Estimated by a model fitted to DFT

- GaSb, Co(i) [+1], zinc-blende: ML-predicted r2SCAN diffusion barrier 0.45 eV
- ZrO2, diffusing Zn interstitials carrying total charge +2, monoclinic: surrogate HSE06 energy barrier for diffusion (excluding formation) 2.11 eV
- NiSi2 (space group Fm-3m), Ti migration by the vacancy mechanism, fluorite-type, on Si's site, paired with a vacancy of Si: ML-estimated r2SCAN energy barrier for diffusion (excluding formation) 1.8 eV
- Cu2O, 0 state of the Ru interstitial, cuprite: ML-predicted HSE06 hopping barrier for long-range diffusion 0.77 eV
- θ-Al2O3, -1 state of Nb on the Al site paired with a Al vacancy: ML-predicted r2SCAN energy barrier for diffusion (excluding formation) 2.86 eV
- bixbyite Y2O3, P interstitial, q = +5: ML-estimated r2SCAN migration energy 2.6 eV
- MgO, +3 state of interstitially diffusing Bi, rock-salt: ML-predicted HSE06 energy barrier for diffusion (excluding formation) 1.98 eV
- Ga2O3 (space group C2/m), interstitially diffusing N carrying total charge -3, β-phase: ML-predicted r2SCAN diffusion barrier 1.4 eV
- ZrSiO4, Sb(i)^+1, zircon-type: ML-estimated r2SCAN migration barrier 0.57 eV
- zinc-blende GaAs, Fe on Ga moving with a neighbouring V_Ga in the -2 charge state: ML-predicted r2SCAN diffusion barrier 2.02 eV
- hafnon, HfSiO4, Te on O moving with a neighbouring V_O with charge 0: estimated r2SCAN activation energy for migration 4.2 eV
- In2O3 (space group Ia-3), substitutional P on the O sublattice diffusing with a O vacancy with charge +1, bixbyite: ML-predicted HSE06 rate-limiting migration barrier 2.34 eV
- SiC (space group P63mc), vacancy-mediated Ti diffusion, 4H, on C's site, paired with a vacancy of C, charge -4: surrogate HSE06 diffusion barrier 4.13 eV
- zinc-blende AlAs (space group F-43m, No. 216), diffusion of interstitial vanadium, q = +2: surrogate r2SCAN migration barrier 1.64 eV
- zinc-blende GaP, 0 state of Sn interstitial: ML-predicted HSE06 migration barrier 0.91 eV
- AlN (space group P63mc), migration of interstitial silicon, wurtzite, charge +2: ML-predicted r2SCAN migration barrier 1.24 eV
- SnO2 (space group P42/mnm), Zr migration by the interstitial mechanism, rutile, charge +2: ML-predicted r2SCAN rate-limiting migration barrier 1.45 eV
- Si, +2 state of Cr atom at an interstitial site, diamond-cubic: surrogate r2SCAN diffusion barrier 0.9 eV
- C (space group Fd-3m), interstitially diffusing Pd in the +1 charge state, diamond-cubic: estimated r2SCAN migration enthalpy 0.84 eV
- ZnTe, interstitial Pt in the +1 charge state, zinc-blende: ML-estimated HSE06 migration barrier 0.46 eV
- Si2N2O (space group Cmc21), beryllium migration by the interstitial mechanism, orthorhombic, charge 0: surrogate HSE06 energy barrier for diffusion (excluding formation) 1.2 eV
- YOF (space group R-3m), interstitial Br diffusion, rhombohedral, charge -1: ML-HSE06 migration barrier 1.11 eV
- rock-salt TiN, O substituting Ti and migrating via a Ti vacancy: surrogate r2SCAN kinetic barrier to long-range diffusion 3.35 eV
- TiO2 (space group I41/amd), +3 state of the Bi interstitial, anatase: surrogate HSE06 long-range migration barrier 1.34 eV